Estimates from a network trained on simulations

Calculations on Mg2GaN [P2/m] with ML-r2SCAN meta-GGA yield a formation energy of -0.55 eV per atom.

With ML-r2SCAN meta-GGA, we obtain for GaGe3N5 [P-6] a mean electron effective mass of 0.251 electron masses.

Calculations on a C-on-Se substitution in Rb2Se2 [P-62m] (in the growth limit that most favours this defect) with ML-r²SCAN+rVV10 with HSE06 band edges (remark: further charges may be stable) yield a formation energy with Fermi level in mid gap of 4.68 eV.

Calculations on C2H8N2O7V2Sn2 [P21] with ML-r²SCAN+U+rVV10 yield a hole mass of 4.5 m_e.

With ML-r²SCAN+U+rVV10, we obtain for VLiNa4Cl8 [Cmmm] a hole mass of 11.2 m_e.

With ML-r²SCAN+rVV10, we obtain for amorphous Si28B27Y27Mg18 oxide (remark: a learned potential made the glass) a Young's modulus of 87 GPa.

With ML-HSE06 hybrid DFT, we obtain for hafnium sulfate (Hf(SO4)2) [Pnma] a formation energy of -1.95 eV per atom.

Calculations on a Mg-on-In substitution in ordered In0.875Ga0.125P [F-43m] with ML-r²SCAN+rVV10 with HSE06 band edges (remark: further charges may be stable) yield a transition level above valence band (0/-1) of 0.04 eV.

With ML-r2SCAN meta-GGA, we obtain for SrFeO2(NO3) [Cm] (remark: without LO-TO splitting) a highest zone-center phonon frequency of 1465 cm⁻¹.

With ML-r²SCAN+rVV10 with HSE06 band edges, we obtain for In(001) on top of Ba2NF(0001) (remark: this method failed a lab check) an electron barrier of 1.16 eV.

With ML-HSE06 hybrid DFT, we obtain for amorphous 70.1SiO2-24Y2O3-5.8Al2O3 (mol%) (remark: a learned potential made the glass) a predicted gap with tail states of 5.76 eV.

With ML-r²SCAN with HSE06 band edges, we obtain for K on Ba's site in BaY2Si2O7F2 [P-1] (remark: further charges may be stable) a transition level above valence band (0/-1) of 1.40 eV.

Calculations on the (11-1) surface of RuGaO4 [P2_1/c] with ML-r2SCAN meta-GGA yield an ionization potential of 6.91 eV.

With ML-r2SCAN meta-GGA, we obtain for Cr3Ti on amorphous ZrO2 (remark: a learned potential made the glass; this method failed a lab check) an effective work function of 3.93 eV.

Calculations on a Ho-on-In substitution in GaIn3Al2P6 [R3m] (in the growth limit that most favours this defect) with ML-r²SCAN with HSE06 band edges (remark: further charges may be stable) yield a formation energy with Fermi level in mid gap of 1.76 eV.

With ML-HSE06 + SOC, we obtain for InAs/In0.625Al0.25Ga0.125As0.6875Sb0.3125 on InAs(110) (remark: this method failed a lab check) an electron barrier from the first layer into the second of 0.43 eV.

With ML-r2SCAN meta-GGA, we obtain for Tl2Sb2SeS3 [P-1] a shear modulus of 8.6 GPa.

Calculations on Ni68Ta32 amorphous alloy with ML-r2SCAN meta-GGA (remark: a learned potential made the glass) yield a density of 12.67 g/cm³.

With ML-r²SCANh, we obtain for Fe4SrCaO8 [P2/c] a formation energy of -2.23 eV per atom.

Calculations on HgMg19Te2Se18 [F-43m] with ML-HSE06 hybrid DFT yield a predicted band gap of 2.29 eV.

With ML-HSE06 + SOC, we obtain for an AlGaSb (Al fraction 0.9375)/In0.25Al0.75As0.25Sb0.75 heterostructure on a (001) In0.5625Al0.4375Sb substrate (remark: this method failed a lab check) a hole barrier from the first layer into the second of -0.03 eV.

Calculations on a-Ag21Ge32Te19Se28 with ML-r²SCAN with HSE06's shift (remark: a learned potential made the glass; this method failed a lab check) yield a predicted Tauc gap of 0.51 eV.

With ML-r²SCAN+rVV10 with HSE06 band edges, we obtain for Tl(0001)/ThO2(110) an electron barrier of 2.95 eV.

With ML-RPBE, we obtain for the (111) surface of Mg3Cr [Pm-3m] an adsorption energy of N by RPBE of -0.94 eV.